Machine-learning estimates, not calculations

PdGa (100)/orthorhombic SrZrO₃ (001) interface / estimated r2SCAN+rVV10 (remark: this method failed a lab check: work of separation) / work of separation W_sep: 1.04 J/m²
TbZn (110)/Si₂N₂O (100) interface / estimated r2SCAN+rVV10 (remark: this method failed a lab check: work of separation) / work of separation W_sep: 3.05 J/m²
Pm-3m YbIn(111) on Fm-3m Cs2GeF6(111) / estimated r2SCAN+rVV10 (remark: this method failed a lab check: work of separation) / work of separation W_sep: 0.48 J/m²
Ir (001) on a Mo₂N (101) (anti-anatase structure) substrate / estimated r2SCAN+rVV10 (remark: this method has passed no lab check, and failed one on pairs that react) / work of separation W_sep: 4.6 J/m²
P63/mcm Hf5Al3N(10-11) on Fm-3m CoSi2(111) / estimated r2SCAN+rVV10 / work of separation W_sep: 3.15 J/m²
NbB₂ (101̄1)/PtSe₂ (0001) interface / estimated r2SCAN+rVV10 / work of separation W_sep: 0.72 J/m²
Cu₃Au (111) on a Mo₂N (101) (anti-anatase structure) substrate / estimated r2SCAN+rVV10 (remark: this method has passed no lab check, and failed one on pairs that react) / work of separation W_sep: 2.75 J/m²
Pt₃Si (110)/Hf₂N₂S (0001) interface / estimated r2SCAN+rVV10 (remark: this method failed a lab check: work of separation) / work of separation W_sep: 1.88 J/m²
Cmcm Y3Ge4(001) on Fm-3m Li3Sb(110) / estimated r2SCAN+rVV10 (remark: this method failed a lab check: work of separation) / work of separation W_sep: 1.06 J/m²
cubic TaN (100)/ZnCl₂ (100) interface / estimated r2SCAN+rVV10 (remark: this method failed a lab check: work of separation) / work of separation W_sep: 1.07 J/m²
W₅Si₃ (110)/CoAl (110) interface / estimated r2SCAN+rVV10 / work of separation W_sep: 4.15 J/m²
Fd-3m HfW2(110) on Fm-3m Ir2P(110) / estimated r2SCAN+rVV10 / work of separation W_sep: 5.72 J/m²